Estimates from a network trained on simulations for known or invented materials (not calculations):

Calculations on a LaPt electrode on a-Al2O3, with 4.5 O/nm² at the interface with ML-DFT (r2SCAN) (remark: a learned potential made the glass; this method failed a lab check) yield an effective work function of 3.59 eV.
Calculations on V2Ni8Pt [No. 12] with ML-DFT (r2SCAN) yield a shear modulus of 96 GPa.
Calculations on ZrMn2Ni6O10 [No. 139] with ML-DFT (r2SCAN) yield a shear modulus of 81 GPa.
Calculations on La8Ag2Se4SO [Amm2] with ML-r2SCAN+rVV10 yield a bulk modulus of 74 GPa.
With ML-r2SCAN+rVV10, we obtain for the V-terminated A15-structured V3Si(111)–CuAu(101) interface (remark: this method failed a lab check) a work of separation of 3.34 J/m².
Calculations on Zn on Y's site in Y4Si2O7S3 [I41/amd] with ML-DD-RSH-CAM (remark: further charges may be stable) yield a transition level above valence band (0/-1) of 0.93 eV.
Calculations on Cs4Y3Zn4InF24 [No. 1] with ML-r2SCAN+U yield a mean electron effective mass of 0.65 electron masses.
Calculations on the Hf-terminated orthorhombic perovskite-structured SrHfO3(101)–Sc(0001) interface with ML-r2SCAN+rVV10 with HSE06 band edges yield an electron barrier of 1.23 eV.
With ML-DFT (r2SCAN), we obtain for a (001)-oriented Ta2RuPd surface [No. 123] an adsorption energy of O by r2SCAN of -2.22 eV.
Calculations on the (11-1) surface of Ca3(SO4)3·2H2O [C2] with ML-r2SCAN+U yield a surface energy of 0.45 J/m².
Calculations on the rock salt-structured MgO(110)–Co(0001) interface with ML-r2SCAN+rVV10 with HSE06 band edges yield an electron barrier of 3.01 eV.
With ML-DFT (r2SCAN), we obtain for sillenite Bi12ZrO20 an electronic permittivity by r2SCAN of 5.72.